Surrogate-model predictions

An extra, interstitial H atom beside a Co interstitial in rutile TiO2 was studied in ML-predicted HSE06 (remark: shallow levels aren't counted), where its transition level below conduction band (+2/+1) equals 0.28 eV. Interstitial H [+1] in SiO2 (α-quartz) was studied in estimated HSE06, where its migration energy equals 0.44 eV. The nearest-neighbour configuration of the Zr-on-Si substitution and an interstitial H atom in beta-Si3N4 [P63/m] was studied in ML-estimated HSE06, where its complex binding energy with E_F at the conduction band's bottom equals -0.15 eV. Interstitial Li next to interstitial Na in monoclinic ZrO2 [P21/c] was studied in ML-HSE06, where its neutral-state association energy equals 0.59 eV. Within surrogate HSE06, Zr on Al's site next to interstitial Fe in α-Al2O3 [R-3c] is found to have a fixed-charge binding energy (q = +2) of -0.17 eV. A complex of a missing lanthanum atom and an extra, interstitial nickel atom in rhombohedral LaAlO3 was studied in surrogate HSE06, where its equilibrium binding energy at mid-gap equals 2.33 eV. Within ML-estimated HSE06, the Sc-on-Ga substitution paired with the Na-on-Ga substitution at nearest-neighbour distance in wurtzite GaN [P63mc] is found to have an equilibrium binding energy at the valence band's top of 0.06 eV. W in place of one Hf atom beside Ti at a Hf site in HfO2 [Pca21] was studied in surrogate HSE06, where its binding energy when E_F lies at the conduction band's bottom equals -1.3 eV.